Within ML-r2SCAN, In$_{2}$ZnMg$_{3}$Sb$_{2}$N$_{8}$ (C2/m, No. 12) is found to have an electron effective mass m* of 0.183 mₑ.